- Tb<sub>3</sub>Dy<sub>3</sub>Si<sub>2</sub>Ag<sub>2</sub>S<sub>14</sub> (space group Cm): ML-r²SCAN maximum e<sub>31</sub>,f of a clamped film 0.78 C m⁻²
- Cs<sub>16</sub>Tl<sub>6</sub>Sb<sub>2</sub>Br<sub>2</sub>Cl<sub>29</sub> (space group I4/mmm): ML-r²SCAN+rVV10 atomic volume 37.6 Å^3/atom
- ZrSnSe<sub>4</sub> (space group Pmn2<sub>1</sub>): ML-r²SCAN cohesive energy 4.11 eV/atom
- W<sub>4</sub>MnSi<sub>2</sub> (space group Cmmm): ML-r²SCAN average imaginary part of the interband relative permittivity (800–2500 nm) 42.1
- Ni<sub>2</sub>ScO<sub>2</sub>(YO<sub>3</sub>) (space group Pbam): ML-r²SCAN+U maximum spin moment within an atomic sphere 1.67 μ_B
- Ca8Pd5Pt (space group I-4): ML-r²SCAN v<sub>F</sub>,rms 4.87 ×10⁵ m/s
- La<sub>2</sub>Pt<sub>3</sub>Zn<sub>4</sub>Ga (space group P-4m2): ML-r²SCAN g(E<sub>F</sub>) 0.513 per eV per atom
- ZnPuO4 (space group Cmmm): ML-r²SCAN+U E-modulus 133 GPa
- K3AsH22C24O9 (space group Pm): ML-r²SCAN+rVV10 C66 7.4 GPa
- GaTaSe<sub>2</sub> (space group P6<sub>3</sub>/mmc): ML-r²SCAN+rVV10 atomization energy per atom with SOC 4.64 eV/atom
- VBiO<sub>3</sub> (space group P2<sub>1</sub>/m): ML-r²SCAN+U v<sub>l</sub> 4.64 km s⁻¹
- ScZn<sub>8</sub>In<sub>2</sub> (space group C2/m): ML-r²SCAN g(E<sub>F</sub>) 0.327 per eV per atom
- Gd<sub>4</sub>Ti<sub>2</sub>Ga<sub>2</sub>S<sub>11</sub>O<sub>10</sub> (space group R3): ML-HSE estimated minimum direct energy gap 2.35 eV
- Ta<sub>2</sub>NbV<sub>3</sub>C<sub>3</sub> (space group P4/mmm): ML-r²SCAN atomic volume 12.1 Å^3/atom
- YPt2NiAl (space group P-62m): ML-r²SCAN minimum plasma frequency 3.52 eV
- LaMg<sub>3</sub>Ge (space group I4mm): ML-r²SCAN C33 91 GPa